an ML model of the study of adsorption in HSE06 (starting from r2SCAN's structures) gives the (010) facet of CuPt2Ba2 in Immm a HSE06 adsorption energy of H2O of -0.69 eV.
ML-DFT (r2SCAN) gives SrAg2O4 in I41/a (remark: without LO-TO splitting) an ω_max(Γ) of 601 cm^-1.
ML-DFT (r2SCAN) predicts that Al2F7 in I-4m2 has an E_f of -3.41 eV/atom.
ML-DFT (r2SCAN) gives SiO2/HfO2 (amorphous, oxide dipole layer with Li/Sr = 50/50) (remark: a learned potential made the glass; this method failed a lab check; the HfO2 is largely crystalline) a Vt shift of -1.048 V.
ML-DFT (r2SCAN) predicts that the (104) surface of Zn2In3GaAu4 in I4/mmm has a work function φ of 4.28 eV.
ML-r2SCAN+rVV10 predicts that PbRb2GeBr6 in C2 has an E_f of -1.28 eV/atom.
ML-DFT (r2SCAN) predicts that PrTi2As2 in P4/mbm has an ωp of 2.41 eV.
ML-DFT (r2SCAN) gives In2CuGe2C5 in Pnma an estimated bandgap energy of 0.00 eV.
ML-DFT (r2SCAN) predicts that Na2TeO4 (sodium tellurate(VI)) in I-42m has an effective mass of electrons of 0.63 mₑ.
ML-DFT (r2SCAN) gives Fe19Ge12 in C2 an ωp of 2.34 eV.
ML-DFT (r2SCAN) gives Nd2ZnO4 in P-1 an electronic dielectric constant of 4.18.
ML-DFT (r2SCAN) gives Mo and Ni on each other's sites in Ni3Mo4Ru9 in P63/mmc (charge: 0) a swap energy ΔE_swap for two nearby atoms of 0.53 eV.